A machine-learned model estimated all of the following values to approximate the stated functional; they are not calculations or measurements. Some random noise has been added.

[surrogate HSE06] The neutral complex binding energy for a pair of adjacent defects in SnO2 (P42/mnm) comprising one Ta atom in place of a host Sn atom and one Zr atom in an interstitial position is 0.03 eV.
Estimated segregation energy (best interface site versus semiconductor bulk, negative values favour pile-up) for Hf at an interstitial site at the Si(111) face beneath a layer of PdGe (MnP type) (remark: an idealized interface) (surrogate r2SCAN): about -2.5 eV.
Surrogate HSE06 neutral-state binding energy for a vacancy on the Zn sublattice as a nearest neighbour of an interstitial Ru atom in ZnSe: 4.0 eV.
In surrogate r2SCAN, the segregation energy (negative when the best interface site is more stable than a site inside the semiconductor) associated with the PdGa5 (relaxed from COD 1522867)/Si(110) interface with the N_Si substitutional defect (remark: an idealized interface) is about -2.4 eV.
Entry for one Mn atom in an interstitial position where amorphous Zr0.9Al0.1O1.95 meets Si(001) (remark: an idealized interface; a learned potential made the glass): surrogate r2SCAN best-site segregation energy = about 0.12 eV.
At the surrogate r2SCAN+rVV10 level, the relaxed work of adhesion for Fe(110) on BaO-ended BaTiO3(001) (cubic perovskite structure) with 1/3 ML of Cl trapped beneath the film (remark: this method failed a lab check: a work of adhesion's change between two substrates) is 0.58 J/m².
The surrogate HSE06 functional places the interstitial trapping energy for the complex formed when a single Cr interstitial joins a dopant-vacancy complex of composition GaV in silicon (remark: all defects neutral) at 2.5 eV.
In this work, the neutral complex binding energy for a complex of one vanadium atom in an interstitial position and the Sb-on-O substitution at nearest-neighbour separation in litharge-type SnO at the surrogate HSE06 level is 0.5 eV.
Going by surrogate r2SCAN+rVV10, the relaxed adhesion energy (work per area to split the interface, minimized over which surface keeps the impurity) for Cu(111) on LiF(110) (rock salt structure) with a sheet density of 9.0e14 H atoms per cm² where the two meet (remark: this method failed a lab check: a work of adhesion's change between two substrates) should be 0.5 J/m2.
The surrogate HSE06 data give the neutral-pair binding energy for the Ag_Ge substitutional defect directly beside an interstitial Na atom in SiGe as about 1.4 eV.
Result for ζ-Fe2N-type V2C(111) covered first with B at 6.7 atoms per nm² and then with Cu(001) (remark: this method has passed no lab check, and failed one on pairs that react), surrogate r2SCAN+rVV10 level, film-substrate work of separation (including relaxation, with the impurity remaining on the surface where it is more stable): 3.5 J/m2.
The surrogate r2SCAN+rVV10 functional places the work of separation (relaxed separated slabs minus the joined interface, per unit area, with the impurity on its preferred side) for a film of Y(0001) on YF3(010) (β-YF3 structure) with 4.5 B atoms per square nanometre at the interface (remark: this method failed a lab check: a work of adhesion's change between two substrates) at about 0.9 J/m².
